Rough figures, taken from calculations and perturbed at random

monoclinic HfO2, S_{O}-Ti_{Hf} associate / approximate HSE06 / complex binding energy (Fermi level at the conduction band minimum, energy cost of separating the pair) 0.83 eV
4H-SiC (P63mc), C on Si's site next to O on C's site / approximate HSE06 / complex binding energy (C_{Si}^0 + O_{C}^+ -> (C_{Si}-O_{C})^+, energy cost of separating the pair) 2.24 eV